compound & space group & system & theory & remark & result \\
\hline
amorphous Al84Cu16 oxide & - & - & ML-r²SCAN with HSE06's shift & a learned potential made the glass; this method failed a lab check & predicted Tauc gap energy E_T 4.3 eV \\
Sn-In-Si-O glass (cation ratio Sn:In:Si = 44:35:21) & - & - & ML-r2SCAN & a learned potential made the glass & static dielectric constant 13 \\
tetragonal HfO₂(100)/tetragonal SnO₂(110) & - & - & ML-r²SCAN+rVV10 with HSE06 band edges & - & valence band offset (HfO₂ relative to SnO₂) 0.1 eV \\
YWO3N & P21/c & - & ML-r2SCAN & - & predicted band gap E_g 3.1 eV \\
Heusler Co₂FeGa(100) deposited on cubic C(100) & - & - & ML-r²SCAN+rVV10 & this method failed a lab check & interfacial work of separation 5.3 J/m^2 \\
indium-arsenic-selenium glass (5 at.% In, 27 at.% As and 68 at.% Se) & - & - & ML-r²SCAN with HSE06's shift & a learned potential made the glass; this method failed a lab check & predicted Tauc gap energy E_T 1.5 eV \\
KY₂AgO₄ & P3̄m1, #164 & interstitial K (Kᵢ) diffusion, ion charge: 2, path: the easiest & ML-HSE06 on a learned potential's paths & - & migration energy barrier 0.4 eV \\
Cs3RbCa6W2O20 & P1 & temperature: 300 & ML-r2SCAN & - & r2SCAN-BTE orientationally averaged lattice thermal conductivity at room temperature in the isotopically pure limit 1.2 W m-1 K-1 \\
SrCaFeNbO₆ & C2/c, #15 & - & ML-r²SCAN+U and HSE06 & - & static ε_r 54 \\
Mn₂Ti₃N₅(110) & P4/mmm, #123 & - & ML-r²SCAN+U & - & vacuum work function 3.4 eV \\
Ba₃Ca₃Ga₁₂Pt₉Rh₂ & Cm, #8 & - & ML-r2SCAN & - & predicted band gap E_g 0.0 eV \\
Sr₂Mg₂Ga₉Ni₁₂Ru & R3m, #160 & - & ML-r2SCAN & - & predicted band gap E_g 0.0 eV \\